| formula | method | remark | E$_{v}$(In$_{0.6875}$Ga$_{0.3125}$As) - E$_{v}$(In$_{0.8125}$Al$_{0.1875}$As) [eV] |
|---|---|---|---|
| In0.6875Ga0.3125As/In0.8125Al0.1875As on In0.1875Al0.8125P(001) | ML-HSE06+SOC | this method failed a lab check | 0.07 |